Machine-learning estimates for materials that may not exist.

ML-r2SCAN meta-GGA run on Co3Cu (space group Pm-3m) finished: average linear thermal expansion coefficient at 300 K = 12.4 ppm/K
ML-r2SCAN meta-GGA run on cubic RhAl3N4 (space group P-43m), paired Al-on-Rh and Rh-on-Al antisites, charge: 0 finished: antisite pair formation energy (nearby sites) = 0.42 eV
ML-r2SCANh run on rhombohedral LaMoN3 (space group R3c) finished: low-frequency dielectric constant = 61.2
ML-r2SCAN+rVV10 run on monolayer GeSe on Ru(10-11) finished: unrelaxed work of separation W_sep = 3.70 J/m^2